Estimated by a model fitted to DFT

formula  functional  remark  work of separation [J m⁻²]
rutile RuO$_2$(100) on top of rhombohedral Ti$_8$C$_5$(01$\bar{1}$2)  ML-r²SCAN+rVV10  -  4.88
Pm-3m Sc3InN(111) on Fm-3m Na2S(111)  ML-r²SCAN+rVV10  this method failed a lab check: work of separation  0.83
hexagonal NiAs(10$\bar{1}$0) on top of tetragonal Fe$_2$B(001)  ML-r²SCAN+rVV10  -  2.89
cubic LuMg(110) on top of columbite CaNb$_2$O$_6$(010)  ML-r²SCAN+rVV10  this method failed a lab check: work of separation  2.2
WC-type MoP(10$\bar{1}$1) on top of L-Mg$_2$NF(100)  ML-r²SCAN+rVV10  this method failed a lab check: work of separation  1.37
film of Ce(111) on Mo$_2$C(111)  ML-r²SCAN+rVV10  this method has passed no lab check, and failed one on pairs that react  3.62
hexagonal Sm(0001) on top of tetragonal Ni$_2$B(101)  ML-r²SCAN+rVV10  -  3.78
rock-salt NdTe(100) on top of cubic PbSe(100)  ML-r²SCAN+rVV10  this method failed a lab check: work of separation  0.95
cubic LaRu$_2$(111) on top of Heusler Co$_2$FeGa(100)  ML-r²SCAN+rVV10  -  3.17
hcp Er(0001) on top of trigonal Pr$_2$O$_2$S(01$\bar{1}$1)  ML-r²SCAN+rVV10  this method failed a lab check: work of separation  1.44
film of CuAu(101) on LiYF$_4$(112)  ML-r²SCAN+rVV10  this method failed a lab check: a work of adhesion's change between two substrates  0.44
orthorhombic FeAl$_3$Si$_2$(100) on top of tetragonal YSi$_2$(103)  ML-r²SCAN+rVV10  -  1.72